| Crystal | Symmetry | System | Method | Ionisation energy [eV] |
|---|---|---|---|---|
| YScW2N6 | C2/c | (22-1) surface | ML-r²SCAN | 5.50 |